Estimated by a model fitted to DFT

Ir(001)/YAlO3(100) interface by estimated r2SCAN+rVV10 (remark: this method failed a lab check: a work of adhesion's change between two substrates) -> ideal work of separation 1.6 J/m^2
film of Ni3C(01-12) on Mo5Ge3(110) by estimated r2SCAN+rVV10 -> ideal work of separation 4.2 J/m^2
film of FeAl6(100) on LaMg2(110) by estimated r2SCAN+rVV10 -> ideal work of separation 2.4 J/m^2
film of Ag3Sn(100) on TbZn(110) by estimated r2SCAN+rVV10 -> ideal work of separation 2 J/m^2
film of Ta2GaC(0001) on ZrTe3(10-1) by estimated r2SCAN+rVV10 -> ideal work of separation 2.8 J/m^2
P4/mmm FeNi(001) on Pnma ThS2(001) by estimated r2SCAN+rVV10 (remark: this method failed a lab check: work of separation) -> ideal work of separation 2 J/m^2
film of hexagonal NbN(10-11) on In(001) by estimated r2SCAN+rVV10 -> ideal work of separation 2.5 J/m^2
P42/nmc ZrO2(100) on Fm-3m Ar(100) by estimated r2SCAN+rVV10 -> ideal work of separation 0.2 J/m^2
film of GaS(0001) on SiC(111)B [F-43m] by estimated r2SCAN+rVV10 -> ideal work of separation 0.6 J/m^2
film of AgGaSe2(110) on SrMg2Sb2(0001) by estimated r2SCAN+rVV10 -> ideal work of separation 0.7 J/m^2
film of W5Si3(110) on HfB2(10-11) by estimated r2SCAN+rVV10 -> ideal work of separation 3.7 J/m^2
film of TiSi(210) on Th(100) by estimated r2SCAN+rVV10 -> ideal work of separation 2.4 J/m^2
film of MoN(10-11) on PrCd(110) by estimated r2SCAN+rVV10 -> ideal work of separation 2.8 J/m^2
In(101)/Si-terminated V3Si(111) interface by estimated r2SCAN+rVV10 (remark: this method has passed no lab check, and failed one on pairs that react) -> ideal work of separation 2.2 J/m^2
film of TbAs(100) on PrOCl(001) by estimated r2SCAN+rVV10 (remark: this method failed a lab check: work of separation) -> ideal work of separation 0.7 J/m^2
film of MgAg(110) on GaAs(110) by estimated r2SCAN+rVV10 (remark: this method failed a lab check: work of separation) -> ideal work of separation 1.3 J/m^2
P42/mnm IrO2(100) on I4/mmm HfH2(101) by estimated r2SCAN+rVV10 -> ideal work of separation 4.7 J/m^2
film of VB2(10-11) on InS(100) by estimated r2SCAN+rVV10 (remark: this method failed a lab check: work of separation) -> ideal work of separation 1 J/m^2
film of NdZn(100) on TiN(100) by estimated r2SCAN+rVV10 -> ideal work of separation 1.8 J/m^2
film of Cr2AlC(0001) on UO3(100) by estimated r2SCAN+rVV10 (remark: this method failed a lab check: work of separation) -> ideal work of separation 2 J/m^2
film of MoP2(010) on W2C(111) by estimated r2SCAN+rVV10 -> ideal work of separation 3.4 J/m^2
film of LiPb(10-11) on Ta(100) by estimated r2SCAN+rVV10 -> ideal work of separation 2.2 J/m^2
film of PtGe2(110) on MnPt(001) by estimated r2SCAN+rVV10 -> ideal work of separation 3.2 J/m^2
CuAu(101)/Li3PO4(010) interface by estimated r2SCAN+rVV10 (remark: this method failed a lab check: a work of adhesion's change between two substrates) -> ideal work of separation 0.6 J/m^2